(100)-oriented NaAlTe2 surface in Fdd2, #43 by ML-r²SCAN → ionization potential 5.39 eV
(110)-oriented NaGaSi2O6 clinopyroxene surface by ML-r²SCAN → ionization potential 7.75 eV
(110)-oriented K2ZnAs2S5 surface in Cmcm, #63 by ML-r²SCAN → ionization potential 4.81 eV
AlO(OH) in Pnma, #62, (100) facet by ML-r²SCAN → ionization potential 6.86 eV
(001)-oriented C7H7N3O surface in P21/c, #14 by ML-r²SCAN+rVV10 → ionization potential 5.73 eV
(001)-oriented Na2Hg3As6 surface in C2, #5 by ML-r²SCAN+rVV10 → ionization potential 3.99 eV
(010)-oriented AgNbSiS4 surface in Pc, #7 by ML-r²SCAN+rVV10 → ionization potential 5.49 eV
GaAl2P3 in Imm2, (100) surface by ML-r²SCAN → ionization potential 5.90 eV
(111)-oriented CdCr2Se4 surface in C2/m, #12 by ML-r²SCAN → ionization potential 5.38 eV
(010)-oriented Sr2ZnSb2 surface in Ibam, #72 by ML-r²SCAN+rVV10 → ionization potential 3.31 eV
(001)-oriented SrZn(NH2)F3 surface in P21, #4 by ML-r²SCAN → ionization potential 5.70 eV
FePO3 in C2221, (021) surface by ML-r²SCAN+U → ionization potential 5.54 eV
(10-14)-oriented RbScO2 surface in R-3m, #166 by ML-r²SCAN → ionization potential 3.61 eV
(111)-oriented Ba7Zr3Ti3SnN14 surface in C2/c, #15 by ML-r²SCAN → ionization potential 2.66 eV
Zn4Mg(CN2)4F2 in P21/c, (100) surface by ML-r²SCAN → ionization potential 6.32 eV
(112)-oriented CaB2Se6 surface in Cmce, #64 by ML-r²SCAN+rVV10 → ionization potential 5.56 eV
(0001)-oriented Fe2AlRh3Se2S6 surface in R-3m, #166 by ML-r²SCAN+rVV10 → ionization potential 5.31 eV
(001)-oriented Zr23O4N28 surface in C2/m, #12 by ML-r²SCAN → ionization potential 5.76 eV
(0001)-oriented Na3Ca2VO6 surface in P321, #150 by ML-r²SCAN → ionization potential 2.73 eV
(33-1)-oriented InN3O9 surface in Cc, #9 by ML-r²SCAN → ionization potential 8.00 eV
(102)-oriented Mg2OSe surface in I-42d, #122 by ML-r²SCAN → ionization potential 5.61 eV
(011)-oriented TlV6SiSe4S8 surface in Aea2, #41 by ML-r²SCAN → ionization potential 5.01 eV
(10-10)-oriented Na3HO surface in P63/mmc, #194 by ML-r²SCAN+rVV10 → ionization potential 3.29 eV
(010)-oriented Sr3CeOsSO9 surface in P21/c, #14 by ML-r²SCAN → ionization potential 4.02 eV
(100)-oriented MgCd6HgS8 surface in P42nm, #102 by ML-r²SCAN+rVV10 → ionization potential 6.28 eV
(120)-oriented AlGeAsO6 surface in Pmn21, #31 by ML-r²SCAN → ionization potential 7.99 eV
(11-20)-oriented CdGa4P4S surface in R3m, #160 by ML-r²SCAN+rVV10 → ionization potential 5.68 eV
In3GaP4 in I-42m, (102) surface by ML-r²SCAN → ionization potential 5.47 eV
(001)-oriented ZnBeS2 surface in Pca21, #29 by ML-r²SCAN+rVV10 → ionization potential 6.66 eV
(101)-oriented BaMg2Se4 surface in Immm, #71 by ML-r²SCAN+rVV10 → ionization potential 4.77 eV
(010)-oriented LiCu3GaTaO6 surface in Pm, #6 by ML-r²SCAN → ionization potential 4.58 eV
Cd4SiTe6 in Cc, (010) surface by ML-r²SCAN+rVV10 → ionization potential 5.32 eV